ML-RPBE gives Zr₃Ni(113) (#123) a RPBE ΔE_ads(*H) of -0.93 eV.
ML-RPBE predicts that V₃WAl₂C₂(112̄0) (#156) has a RPBE ΔE_ads(*H) of -0.75 eV.
ML-r2SCAN gives V₃Sn₂Ge(100) (#14) a ΔE_S* (r2SCAN) of -2.12 eV.
ML-RPBE gives SrAu₉Al₂(110) (#141) a RPBE ΔE_ads(*H) of 0.00 eV.
ML-r2SCAN gives Na₃Li₂SrNbNiAs₄(001) (#1) a r2SCAN-calculated adsorption energy E_ads for NH₂ of -0.25 eV.
an ML model of the study of adsorption in HSE06+D4 (starting from r2SCAN's structures) predicts that the (110) surface of Ga4SnAs3 (P-43m) has a F* adsorption energy ΔE_ads (hybrid DFT, HSE06+D4) of -0.83 eV.
an ML model of the study of adsorption in HSE06 (starting from r2SCAN+rVV10's structures) predicts that Ag₂ZnSnTe₄(100) (#121) has an O adsorption energy (HSE06) of 1.64 eV.
ML-BEEF-vdW, on RPBE's structures gives AlNi₁₅Cu₄(201) (#123) a BEEF-vdW adsorption energy of OH of -0.41 eV.